ML estimates for real and hypothetical materials.

Formula; Symmetry; Theory; Result
orthorhombic Fe5Ge3(221) surface; Cmmm; ML-RPBE; adsorption energy of C by RPBE 2.27 eV
melt-quenched amorphous 88.9MgO·11.1Y2O3; -; an ML model of a learned potential; density 3.55 g/cm³